Machine-learning estimates for materials that may not exist.

compound  theory  remark  electron barrier from the first layer into the second [eV]
InAs0.625P0.1875Sb0.1875/Zn0.25Cd0.1875Mg0.5625Se on GaSb(110)  ML-HSE06 with spin–orbit coupling  this method failed a lab check  0.68
interface of GaAs0.125Sb0.875 with In0.6875Ga0.3125P (substrate: In0.75Al0.25As(001))  ML-HSE06 with spin–orbit coupling  this method failed a lab check  -0.33
GaAs0.9375Sb0.0625/Al0.3125Ga0.6875As0.875Sb0.125 on GaP0.4375Sb0.5625(001)  ML-HSE06 with spin–orbit coupling  this method failed a lab check  0.31
interface of Al0.4375Ga0.5625Sb with In0.8125Ga0.1875As0.5P0.5 (substrate: InAs0.5625Sb0.4375(001))  ML-HSE06 with spin–orbit coupling  this method failed a lab check  -0.98
interface of Si0.96875Ge0.03125 with Ge (substrate: Si0.71875Ge0.28125(001))  ML-HSE06 with spin–orbit coupling  this method failed a lab check  0.55
interface of Zn0.5625Mg0.4375Se0.9375Te0.0625 with MgS (substrate: GaP(110))  ML-HSE06 with spin–orbit coupling  this method failed a lab check  0.41
interface of AlSb with GaAs0.0625Sb0.9375 (substrate: Al0.375Ga0.625Sb(110))  ML-HSE06 with spin–orbit coupling  this method failed a lab check  -0.61
interface of In0.9375Ga0.0625As0.75P0.25 with Al0.125Ga0.875Sb (substrate: GaSb(110))  ML-HSE06 with spin–orbit coupling  this method failed a lab check  0.99
interface of InP with In0.25Ga0.75As (substrate: GaAs(110))  ML-HSE06 with spin–orbit coupling  this method failed a lab check  -0.07
interface of In0.3125Al0.6875As0.75Sb0.25 with Al0.5625Ga0.4375As0.4375Sb0.5625 (substrate: InP(001))  ML-HSE06 with spin–orbit coupling  this method failed a lab check  0.24
Al0.3125Ga0.6875As0.875P0.125/GaAs on InP(110)  ML-HSE06 with spin–orbit coupling  this method failed a lab check  -0.30
AlAs0.625P0.375/In0.3125Al0.6875P on GaAs(001)  ML-HSE06 with spin–orbit coupling  this method failed a lab check  0.03
interface of Al0.5Ga0.5Sb with In0.4375Al0.5625As0.125Sb0.875 (substrate: GaAs(001))  ML-HSE06 with spin–orbit coupling  this method failed a lab check  -0.05
interface of GaAs0.375Sb0.625 with In0.25Al0.75As0.6875Sb0.3125 (substrate: GaSb(001))  ML-HSE06 with spin–orbit coupling  this method failed a lab check  0.49
interface of Al0.4375Ga0.5625As0.4375P0.5625 with AlAs (substrate: InP(001))  ML-HSE06 with spin–orbit coupling  this method failed a lab check  0.09
interface of In0.5625Ga0.4375As0.0625P0.9375 with In0.8125Al0.1875As0.5P0.5 (substrate: InP(001))  ML-HSE06 with spin–orbit coupling  this method failed a lab check  -0.10
interface of In0.625Ga0.375As with In0.9375Ga0.0625As0.8125Sb0.1875 (substrate: GaSb(001))  ML-HSE06 with spin–orbit coupling  this method failed a lab check  0.01
interface of In0.1875Al0.8125As0.0625Sb0.9375 with Al0.4375Ga0.5625Sb (substrate: InP(001))  ML-HSE06 with spin–orbit coupling  this method failed a lab check  0.06
interface of In0.75Al0.0625Ga0.1875P with In0.25Al0.375Ga0.375As (substrate: InP(001))  ML-HSE06 with spin–orbit coupling  this method failed a lab check  0.03
interface of Al0.6875Ga0.3125Sb with In0.625Al0.25Ga0.125As0.75Sb0.25 (substrate: ZnS0.125Te0.875(110))  ML-HSE06 with spin–orbit coupling  this method failed a lab check  -0.73
interface of InAs0.125P0.875 with Hg0.3125Zn0.6875Se (substrate: In0.4375Ga0.5625As(001))  ML-HSE06 with spin–orbit coupling  this method failed a lab check  -0.24
interface of Cu with Al0.375Ga0.625As (substrate: GaAs(001))  ML-HSE06 with spin–orbit coupling  this method failed a lab check  0.22
interface of InAs with In0.5625Ga0.4375As (substrate: In0.125Al0.875Sb(001))  ML-HSE06 with spin–orbit coupling  this method failed a lab check  0.04
interface of AlP with Si0.15625Ge0.84375 (substrate: Ge(110))  ML-HSE06 with spin–orbit coupling  this method failed a lab check  0.26